Surrogate-model predictions

- Pm-3m TbHg(100) on C2/m Y2Si2O7(110): ML-predicted r2SCAN+rVV10 (remark: this method failed a lab check: work of separation) work of interfacial separation 1.54 J/m²
- Nb3B2(110) covered by Gd2BiO2(101): ML-predicted r2SCAN+rVV10 work of interfacial separation 2.65 J/m²
- Li(110) on MoN-ended MoN(11−20) (δ-MoN structure): ML-predicted r2SCAN+rVV10 (remark: this method has passed no lab check, and failed one on pairs that react) work of separation (WoS) 2.4 J/m²
- Ag3PS4(100) covered by hexagonal Co(0001): ML-predicted r2SCAN+rVV10 (remark: this method failed a lab check: work of separation) work of interfacial separation 1.9 J/m²
- PbSe(110) covered by Cu2GeTe3(010): ML-predicted r2SCAN+rVV10 (remark: this method failed a lab check: work of separation) work of interfacial separation 0.73 J/m²
- Ti5Al2C3(0001) covered by Ta2Ni(101): ML-predicted r2SCAN+rVV10 work of interfacial separation 4.31 J/m²
- Fm-3m KCl(110) on Fd-3m Ca2Nb2O7(110): ML-predicted r2SCAN+rVV10 work of interfacial separation 0.43 J/m²
- cubic ZnS(110) covered by VB(010): ML-predicted r2SCAN+rVV10 (remark: this method failed a lab check: work of separation) work of interfacial separation 2.06 J/m²
- Bi(0001) covered by Hf5Si3(10-11): ML-predicted r2SCAN+rVV10 work of interfacial separation 1.62 J/m²
- Fm-3m TbTe(100) on Pm-3m SmRh(100): ML-predicted r2SCAN+rVV10 work of interfacial separation 1.96 J/m²
- CaO(100) covered by Sb(01-15): ML-predicted r2SCAN+rVV10 (remark: this method failed a lab check: work of separation) work of interfacial separation 0.39 J/m²
- SrCaSi(001) covered by YCu5(11-21): ML-predicted r2SCAN+rVV10 (remark: this method failed a lab check: work of separation) work of interfacial separation 1.74 J/m²